Q: What does ML-r2SCAN+rVV10 give for a Fm-3m ZrC(100)/Pnna BiNbO4(010) stack (remark: this method failed a lab check)?
A: The work of separation is 0.70 J/m².